# Surrogate-model predictions

1. AgAl5S8 in P-42m: ML-r²SCAN and r²SCAN+rVV10 birefringence Δn 0.028
2. Tl3Mn2O6 in C2: ML-r²SCAN+U shifted to the HSE06 gap photovoltaic efficiency limit of a 0.5 μm film from direct optical transitions 19.6 %
3. Rh2Nb5Mo in I4/mmm: ML-DFT-r2SCAN ρλ 10.6 ×10⁻¹⁶ Ω m²
4. InGeO3 in I-4c2: ML-r²SCAN shifted to the HSE06 gap Δn(589 nm) 0.041
5. LiNiTe3O8 in #156: ML-r²SCAN+U shifted to the HSE06 gap refractive index n (λ = 589 nm) 2.17
6. Gd2V2O2Se3 in #12: ML-r²SCAN shifted to the HSE06 gap Δn(589 nm) 0.33
7. Sr3La16Si3SnPS8 in #160: ML-DFT-r2SCAN interband imaginary permittivity ε″ at 5 eV 5.87
8. LaTaO4 in I41/a: ML-r²SCAN shifted to the HSE06 gap refractive index for 589 nm light polarised parallel to the c-axis 1.99
9. La2H2BrCl3 in P3m1: ML-r²SCAN+rVV10 shifted to the HSE06 gap direct optical absorption onset E_onset at 10 μm⁻¹ 5.39 eV
10. TbInSiO5 in #15: ML-r²SCAN+rVV10 shifted to the HSE06 gap refractive index for 589 nm light polarised parallel to the c-axis 1.86
11. Sn2Pt3I3Br3O7 in #2: ML-r²SCAN+rVV10 shifted to the HSE06 gap refractive index n (λ → ∞) 2.52
12. Ba4NdSe5 in #139: ML-r²SCAN+rVV10 Pugh's ductility index (B/G) 1.77